Estimates, from a fitted model

Columns: ML-estimated refraction index; ML-estimated high-frequency dielectric constant; ML-estimated highest phonon frequency [cm⁻¹]; ML-estimated low-frequency dielectric constant; ML-estimated average atomic volume [Å³ per atom]
Se0.8Te0.2 is 3.6 11.2 230 15 27.8
LuCo2Mo2F15 is 1.5 2.27 660 5.5 14.16
Rb2Mg1.6Cd0.4Cr3O12 is 1.9 3.39 970 6.9 16.06
TeAs1.4P0.6 [P4/nmm] is 4.4 23.1 370 43 25.3
Rb2Ca(H2P2O7)2·2H2O is 1.5 2.29 2400 5.7 12.33
Ti2N2O is 3.2 9.3 770 43 11.14
KFeGe3O8 is 1.7 3.02 930 9 14.43
Eu2Mo4O11 is 2.2 6.9 770 20 12.80
Li3LaSb2 is 3.7 12.2 330 22 22.7
Cs5Mg2Br6Cl3 is 1.7 2.71 280 6.3 36.1
CaTiGe2O7 is 1.9 3.58 930 17 12.48
ZnGeO3 (zinc metagermanate) is 2.0 3.76 720 13 10.09
RbNaSO4 is 1.5 2.27 1200 6.2 14.95
Ca2Tl4PHgI7 is 2.5 5.8 260 17 36.9
CsCa0.96Tm0.04Br3 is 1.7 2.85 210 8 36.8
K2TiMnF6 is 1.5 2.15 500 7.5 14.66
As3K3O12Tl2 is 1.7 3.08 870 10 15.37
CsRh2Se3I is 3.2 8.2 260 11 27.1
BaAg2Br4 is 1.9 3.77 160 9 29.8
Ba2Al4Mn2Ge5O20 is 1.7 2.77 960 7.9 14.62
K2Sr2Se3O12 is 1.6 2.69 920 7.9 15.81
Sn0.5Ca0.5O is 2.2 4.84 570 13 17.10
Ca3Nd2B4O12 [Pna21] is 1.8 3.21 1300 12 11.91
Mg0.063Zr0.063Al0.874C0.2N0.8 is 2.3 4.87 900 13 11.02
Rb1.6K0.4OsBr6 is 1.9 4.02 240 6.9 32.3
CeY2Sc2O8 is 2.0 4.09 700 22 13.06
Al2SiO2.98F3.02H0.09 [Pnma] is 1.5 2.33 1100 6.5 10.06
CuGePtO4 is 2.3 5.0 760 10 11.24
Cu2HgBr4 [I-42m] is 2.2 4.61 190 9 26.8
Rb2P2S3O12 is 1.6 2.51 1200 6.2 15.29
TaF3O [P42/mnm] is 1.7 3.03 950 23 13.23
Rb4ZnSi3F18 is 1.4 1.85 810 5.1 15.14